Properties predicted by machine learning for real and hypothetical materials:

C11H11P3O7 in P-1 / ML-r2SCAN+rVV10 / CBM effective mass 5.9 m₀